Rough figures, taken from calculations and perturbed at random

1. α-Al2O3, Ca on Al's site next to Zr on Al's site: approximate HSE06 ε(-1/-2) referenced to the valence band edge 7.73 eV
2. monoclinic HfO2, Sc on Hf's site next to interstitial H: approximate HSE06 +1/0 level relative to the VBM 0.47 eV
3. beta-Ga2O3 (space group C2/m), Zr on Ga's site next to a vacancy of Ga: approximate HSE06 (remark: Zr_Ga–v_Ga(+2) can rearrange into a lower defect; the host may rearrange around Zr_Ga–v_Ga(+2); Zr_Ga–v_Ga can rearrange into a lower defect; v_Ga(+1) can rearrange into a lower defect; the host may rearrange around v_Ga(+1); v_Ga can rearrange into a lower defect) binding energy of the +2 complex -0.58 eV
4. A-La2O3, Zr in place of one La atom beside N replacing an O atom: approximate HSE06 complex binding energy for total charge -2 0.28 eV
5. β-Si3N4, Al_Si-C_Si pair: approximate HSE06 energy released by the reaction Al_Si(-1) + C_Si(0) → Al_Si–C_Si(-1) 0.37 eV
6. diamond cubic Si (space group Fd-3m), nearest-neighbor pair of a Fe atom at an interstitial site and an Au atom occupying a Si site: approximate HSE06 fixed-charge binding energy for Au_Si(-1) + Fe_i(+1) → Au_Si–Fe_i(0) 0.87 eV
7. wurtzite AlN (space group P63mc), nearest-neighbor pair of Zr substituting for Al and C at a N site: approximate HSE06 (remark: at or just beyond a band edge in HSE06) transition level above valence band (-1/-2) 5.63 eV
8. InGaZnO4 (space group P2/m), Ga on Zn's site next to Li on Zn's site, an ordered alloy: approximate HSE06 binding energy (positive if they attract) (Ga_Zn(+1) + Li_Zn(0) → Ga_Zn–Li_Zn(+1)) 0.58 eV
9. 4H-SiC, nearest-neighbor pair of a Ga atom occupying a Si site and C at a Si site: approximate HSE06 equilibrium binding energy at the conduction band's bottom 0.06 eV
10. monoclinic ZrO2 (space group P21/c), germanium atom occupying a zirconium site paired with a magnesium atom occupying a zirconium site: approximate HSE06 association energy for Ge_Zr(-2) + Mg_Zr(-2) → Ge_Zr–Mg_Zr(-4) -0.32 eV
11. Sc2O3 (space group Ia-3), interstitial Na diffusion, bixbyite, charge +1: approximate r2SCAN diffusion barrier (in all three dimensions) 1.6 eV
12. Hf0.5Zr0.5O2 in hafnia's polar orthorhombic form, with Hf and Zr in alternate (001) planes, interstitial O and Ta substituting for Hf side by side: approximate HSE06 (remark: the host may rearrange around Ta_Hf–O_i(-3)) -2/-3 level relative to the VBM 5.19 eV
13. wurtzite GaN (space group P63mc), Ca_Ga-Li_i pair: approximate HSE06 charge-conserving binding energy for Ca_Ga(0) + Li_i(+1) → Ca_Ga–Li_i(+1) 0.18 eV
14. cubic Y2O3, Ge at a site normally held by Y in the first coordination shell of the Zr-on-Y substitution: approximate HSE06 binding energy (positive if they attract) (Ge_Y(-1) + Zr_Y(0) → Ge_Y–Zr_Y(-1)) 1.11 eV
15. GeO2 (space group P3121), As interstitial in the -1 charge state, α-quartz: approximate HSE06 migration barrier (at least along [0 0 1]) 1.8 eV
16. h-BN (space group P63/mmc), oxygen at a nitrogen site next to an extra, interstitial hydrogen atom: approximate HSE06 (remark: O_N–H_i(+2) is lower with its parts further apart) +2/+1 level relative to the VBM -0.05 eV
17. diamond, O on C's site next to a vacancy of C: approximate HSE06 binding energy (attraction positive) for O_C(0) + v_C(0) → O_C–v_C(0) 5.18 eV
18. bulk 2H-MoS2, nearest-neighbor pair of selenium substituting for sulfur and nitrogen on the sulfur site: approximate HSE06 (remark: N_S–Se_S(-1) has its parts in two layers) (0/-1) level measured from the valence band maximum 0.45 eV
19. MgO (space group Fm-3m), Zn migration by the interstitial mechanism, rock-salt, charge 0: approximate r2SCAN hopping barrier for long-range diffusion (in all three dimensions) 0.71 eV
20. zinc-blende SiGe, vacant Si site, an ordered alloy: approximate HSE06 (remark: at or just beyond a band edge in HSE06) transition level above valence band (+2/+1) -0.23 eV
21. SiO2 (space group P3221), Au interstitial carrying total charge -1, α-quartz: approximate r2SCAN energy barrier for diffusion (excluding formation) (along [0 0 1]) 0.58 eV
22. WS2 (space group P63/mmc), interstitial Ge atom carrying total charge 0, bulk 2H: approximate r2SCAN (remark: r2SCAN's barrier changed by -0.12 eV from the smaller supercell to the larger, so it may not be converged in the cell's size) rate-limiting migration barrier (within the (0 0 1) plane) 0.3 eV